# Predictions of a model fitted to DFT for real and hypothetical materials (not calculations)

compound  functional  remark  n-type Schottky barrier [eV]
interface between Pd3Pb and AlN(000-1)  ML-r²SCAN with HSE06 band edges  this method failed a lab check  3.8
interface between ZrC and SiGe(110)  ML-r²SCAN with HSE06 band edges  this method failed a lab check  0.6
interface between GdB6 and CdS(0001)  ML-r²SCAN with HSE06 band edges  this method failed a lab check; 4f levels left out  -0.3
PdCu on ZnTe(110)  ML-r²SCAN with HSE06 band edges  this method failed a lab check  1.1